InGaAs (In fraction 0.375)–InPSb (Sb fraction 0.8125) heterointerface grown on InAs(001)
functional: ML-HSE06 + spin-orbit coupling
remark: this method failed a lab check
CBO (InP₀.₁₈₇₅Sb₀.₈₁₂₅ − In₀.₃₇₅Ga₀.₆₂₅As): 0.50 eV

In0.25Ga0.75As0.75Sb0.25/In0.75Ga0.25P on InP(110)
functional: ML-HSE06 + spin-orbit coupling
remark: this method failed a lab check
CBO (In₀.₇₅Ga₀.₂₅P − In₀.₂₅Ga₀.₇₅As₀.₇₅Sb₀.₂₅): 0.10 eV

Hg₀.₁₈₇₅Cd₀.₆₈₇₅Mg₀.₁₂₅Se–HgZnTe (Hg fraction 0.375) heterointerface grown on GaSb(001)
functional: ML-HSE06 + spin-orbit coupling
remark: this method failed a lab check
CBO (Hg₀.₃₇₅Zn₀.₆₂₅Te − Hg₀.₁₈₇₅Cd₀.₆₈₇₅Mg₀.₁₂₅Se): 0.68 eV

In₀.₃₇₅Ga₀.₆₂₅As₀.₁₂₅Sb₀.₈₇₅–CdMgSe (Cd fraction 0.375) heterointerface grown on CdTe(001)
functional: ML-HSE06 + spin-orbit coupling
remark: this method failed a lab check
CBO (Cd₀.₃₇₅Mg₀.₆₂₅Se − In₀.₃₇₅Ga₀.₆₂₅As₀.₁₂₅Sb₀.₈₇₅): 0.41 eV

Al0.875Ga0.125Sb/Al0.1875Ga0.8125As0.8125Sb0.1875 on InAs(001)
functional: ML-HSE06 + spin-orbit coupling
remark: this method failed a lab check
CBO (Al₀.₁₈₇₅Ga₀.₈₁₂₅As₀.₈₁₂₅Sb₀.₁₈₇₅ − Al₀.₈₇₅Ga₀.₁₂₅Sb): -0.90 eV

Al₀.₇₅Ga₀.₂₅As₀.₄₃₇₅P₀.₅₆₂₅–GaAs heterointerface grown on GaAs(001)
functional: ML-HSE06 + spin-orbit coupling
remark: this method failed a lab check
CBO (GaAs − Al₀.₇₅Ga₀.₂₅As₀.₄₃₇₅P₀.₅₆₂₅): 0.04 eV

Al0.8125Ga0.1875As0.125Sb0.875/In0.1875Al0.8125As0.375Sb0.625 on InP(001)
functional: ML-HSE06 + spin-orbit coupling
remark: this method failed a lab check
CBO (In₀.₁₈₇₅Al₀.₈₁₂₅As₀.₃₇₅Sb₀.₆₂₅ − Al₀.₈₁₂₅Ga₀.₁₈₇₅As₀.₁₂₅Sb₀.₈₇₅): -0.01 eV

GaAs/Zn0.125Cd0.25Mg0.625S on AlAs0.0625P0.9375(001)
functional: ML-HSE06 + spin-orbit coupling
remark: this method failed a lab check
CBO (Zn₀.₁₂₅Cd₀.₂₅Mg₀.₆₂₅S − GaAs): -0.09 eV

InAsP (P fraction 0.875)–ZnSe heterointerface grown on InP(001)
functional: ML-HSE06 + spin-orbit coupling
remark: this method failed a lab check
CBO (ZnSe − InAs₀.₁₂₅P₀.₈₇₅): 0.36 eV

Al0.25Ga0.75Sb/InSb on ZnTe(110)
functional: ML-HSE06 + spin-orbit coupling
remark: this method failed a lab check
CBO (InSb − Al₀.₂₅Ga₀.₇₅Sb): -0.41 eV

Al₀.₃₇₅Ga₀.₆₂₅As₀.₆₂₅P₀.₃₇₅–In₀.₂₅Al₀.₅₆₂₅Ga₀.₁₈₇₅As₀.₇₅P₀.₂₅ heterointerface grown on GaAs(001)
functional: ML-HSE06 + spin-orbit coupling
remark: this method failed a lab check
CBO (In₀.₂₅Al₀.₅₆₂₅Ga₀.₁₈₇₅As₀.₇₅P₀.₂₅ − Al₀.₃₇₅Ga₀.₆₂₅As₀.₆₂₅P₀.₃₇₅): 0.00 eV

SiGe (Ge fraction 0.25)–AlAsP (P fraction 0.4375) heterointerface grown on In₀.₅Al₀.₅P(001)
functional: ML-HSE06 + spin-orbit coupling
remark: this method failed a lab check
CBO (AlAs₀.₅₆₂₅P₀.₄₃₇₅ − Si₀.₇₅Ge₀.₂₅): 0.24 eV

InSb–GaSb heterointerface grown on In₀.₅₆₂₅Al₀.₄₃₇₅Sb(001)
functional: ML-HSE06 + spin-orbit coupling
remark: this method failed a lab check
CBO (GaSb − InSb): -0.02 eV

AlAs0.875Sb0.125/GaAs0.5625Sb0.4375 on GaAs(001)
functional: ML-HSE06 + spin-orbit coupling
remark: this method failed a lab check
CBO (GaAs₀.₅₆₂₅Sb₀.₄₃₇₅ − AlAs₀.₈₇₅Sb₀.₁₂₅): 0.14 eV

In₀.₁₂₅Al₀.₃₁₂₅Ga₀.₅₆₂₅As–GaAsP (P fraction 0.625) heterointerface grown on In₀.₁₂₅Ga₀.₈₇₅P(001)
functional: ML-HSE06 + spin-orbit coupling
remark: this method failed a lab check
CBO (GaAs₀.₃₇₅P₀.₆₂₅ − In₀.₁₂₅Al₀.₃₁₂₅Ga₀.₅₆₂₅As): 0.17 eV

HgCdTe (Hg fraction 0.5)–Hg₀.₃₁₂₅Zn₀.₃₇₅Cd₀.₃₁₂₅Te heterointerface grown on CdTe(001)
functional: ML-HSE06 + spin-orbit coupling
remark: this method failed a lab check
CBO (Hg₀.₃₁₂₅Zn₀.₃₇₅Cd₀.₃₁₂₅Te − Hg₀.₅Cd₀.₅Te): 0.31 eV

MgSSe (Se fraction 0.8125)–In₀.₁₈₇₅Al₀.₈₁₂₅As₀.₇₅Sb₀.₂₅ heterointerface grown on ZnSe₀.₄₃₇₅Te₀.₅₆₂₅(001)
functional: ML-HSE06 + spin-orbit coupling
remark: this method failed a lab check
CBO (In₀.₁₈₇₅Al₀.₈₁₂₅As₀.₇₅Sb₀.₂₅ − MgS₀.₁₈₇₅Se₀.₈₁₂₅): 0.03 eV

Al₀.₈₁₂₅Ga₀.₁₈₇₅As₀.₅P₀.₅–In₀.₂₅Al₀.₅₆₂₅Ga₀.₁₈₇₅As₀.₇₅P₀.₂₅ heterointerface grown on GaAs₀.₅₆₂₅P₀.₄₃₇₅(001)
functional: ML-HSE06 + spin-orbit coupling
remark: this method failed a lab check
CBO (In₀.₂₅Al₀.₅₆₂₅Ga₀.₁₈₇₅As₀.₇₅P₀.₂₅ − Al₀.₈₁₂₅Ga₀.₁₈₇₅As₀.₅P₀.₅): 0.13 eV

In0.5Ga0.5As/Al0.125Ga0.875As0.1875Sb0.8125 on InP(001)
functional: ML-HSE06 + spin-orbit coupling
remark: this method failed a lab check
CBO (Al₀.₁₂₅Ga₀.₈₇₅As₀.₁₈₇₅Sb₀.₈₁₂₅ − In₀.₅Ga₀.₅As): 0.78 eV

SiGe (Ge fraction 0.90625)–InAlP (In fraction 0.1875) heterointerface grown on GaAs(001)
functional: ML-HSE06 + spin-orbit coupling
remark: this method failed a lab check
CBO (In₀.₁₈₇₅Al₀.₈₁₂₅P − Si₀.₀₉₃₇₅Ge₀.₉₀₆₂₅): -0.23 eV

GaAsP (P fraction 0.375)–In₀.₇₅Al₀.₂₅As₀.₄₃₇₅P₀.₅₆₂₅ heterointerface grown on Ge(110)
functional: ML-HSE06 + spin-orbit coupling
remark: this method failed a lab check
CBO (In₀.₇₅Al₀.₂₅As₀.₄₃₇₅P₀.₅₆₂₅ − GaAs₀.₆₂₅P₀.₃₇₅): -0.15 eV

CdSTe (Te fraction 0.25)–InAlP (In fraction 0.75) heterointerface grown on GaAs(001)
functional: ML-HSE06 + spin-orbit coupling
remark: this method failed a lab check
CBO (In₀.₇₅Al₀.₂₅P − CdS₀.₇₅Te₀.₂₅): 0.72 eV

InP–In₀.₆₈₇₅Al₀.₃₁₂₅As₀.₉₃₇₅Sb₀.₀₆₂₅ heterointerface grown on InP(110)
functional: ML-HSE06 + spin-orbit coupling
remark: this method failed a lab check
CBO (In₀.₆₈₇₅Al₀.₃₁₂₅As₀.₉₃₇₅Sb₀.₀₆₂₅ − InP): -0.01 eV

Si₀.₄₃₇₅Ge₀.₄₃₇₅Sn₀.₁₂₅–In₀.₇₅Ga₀.₂₅As₀.₄₃₇₅P₀.₅₆₂₅ heterointerface grown on Ge(110)
functional: ML-HSE06 + spin-orbit coupling
remark: this method failed a lab check
CBO (In₀.₇₅Ga₀.₂₅As₀.₄₃₇₅P₀.₅₆₂₅ − Si₀.₄₃₇₅Ge₀.₄₃₇₅Sn₀.₁₂₅): -0.05 eV